Estimates, from a fitted model

Columns: ML-estimated band gap energy [eV]; ML-estimated bulk modulus [GPa]; ML-estimated optical dielectric constant; ML-estimated total thermal conductivity [W/(cm K)]
YCdAsO | 1.71 85 9.2 0.026
ZnGaIn0.75Al0.25Se4 | 2.36 43.6 6.4 0.021
MgTe0.62S0.38 | 3.48 47.4 4.62 0.037
zinc tungsten oxide Zn3W2O9 | 3.80 77 3.90 0.027
BeSi0.92Ge0.08As2 | 1.64 85 9.5 0.39
Sm4Hg3Te5O16 | 3.17 68 4.42 0.011
aluminum indium arsenide Al0.22In0.78As | 0.88 62 10.8 0.070
KI0.5Br0.5 | 6.27 13.6 2.52 0.022
RbSi3S8Ga | 3.72 24.1 4.27 0.011
La4S3O4 | 2.79 89 5.3 0.033
Na2MnH8P2O12 | 2.74 39.5 2.60 0.015
P21/c In0.75Al0.25TeCl | 2.30 19.4 5.2 0.0071
lutetium ytterbium vanadium oxide Lu0.56Yb0.44VO4 | 3.63 146 3.86 0.048
LiTa3Bi3.8Sb0.2O12 | 3.51 95 5.7 0.012
strontium praseodymium iron oxide SrPrFeO3 | 1.31 111 4.75 0.023
BP0.95Cl0.05 | 2.23 152 8.3 1.2
NaTb(PS3)2 | 2.71 35.4 5.4 0.010
Cd3AsSe4I | 2.14 29.4 6.9 0.0056
P21/c CoTeP | 0.34 127 20.7 0.10
magnesium gallium selenide Mg5Ga6Se14 | 2.42 41.6 6.2 0.032
zinc cadmium telluride Zn0.95Cd0.05Te | 2.23 49.5 7.2 0.064
Ca0.94Cd0.06O | 6.19 114 3.49 0.10
Na9Mg3Ag9As2P6 | 0.88 45.5 9.4 0.010
magnesium beryllium antimonide MgBe2Sb2 | 0.58 56 12.4 0.058